Estimates for ideal, clean interfaces

P21/m Nb2Se3(10-1) on P4/nmm ZrSiSe(001) by estimated r²SCAN+rVV10 → separation work 0.3 J m-2
Pbam Ti9Se2(010) on Fmmm Cs2P3(001) by estimated r²SCAN+rVV10 (remark: this method failed a lab check: work of separation) → separation work 0.36 J m-2
P63/mmc Ta2GaC(0001) on I-42d CuAlTe2(103) by estimated r²SCAN+rVV10 (remark: this method failed a lab check: work of separation) → separation work 2.56 J m-2
cubic YZn (110)/orthorhombic NaAlF4 (010) by estimated r²SCAN+rVV10 (remark: this method failed a lab check: work of separation) → separation work 0.7 J m-2
orthorhombic CaTi2O4 (001)/tetragonal CoPt (001) by estimated r²SCAN+rVV10 → separation work 2.79 J m-2
orthorhombic TaVO5 (101)/tetragonal SnO2 (101) by estimated r²SCAN+rVV10 → separation work 1.39 J m-2
Ir(111) on LiCl(110) (rock salt structure) by estimated r²SCAN+rVV10 (remark: this method failed a lab check: a work of adhesion's change between two substrates) → ideal work of separation (W_sep) 0.63 J m-2
hexagonal Hf (0001)/pyrite-type RuTe2 (111) by estimated r²SCAN+rVV10 (remark: this method failed a lab check: work of separation) → separation work 2.98 J m-2
fcc Co (100)/hexagonal MoC (10-10) by estimated r²SCAN+rVV10 → separation work 5.11 J m-2
orthorhombic W2C (101)/rhombohedral BaSiF6 (11-20) by estimated r²SCAN+rVV10 (remark: this method failed a lab check: work of separation) → separation work 0.56 J m-2
Fm-3m HgPo(110) on Pnma GeS(100) by estimated r²SCAN+rVV10 (remark: this method failed a lab check: work of separation) → separation work 0.45 J m-2
Zr-terminated Zr2SnC (0001)–Ta (110) interface by estimated r²SCAN+rVV10 (remark: this method has passed no lab check, and failed one on pairs that react) → ideal work of separation (W_sep) 4.09 J m-2